Machine-learning estimates, not calculations

We ran surrogate HSE06 on S migration by the interstitial mechanism in GaN in P63mc (wurtzite, charge -2) and found that its migration barrier is 1.27 eV.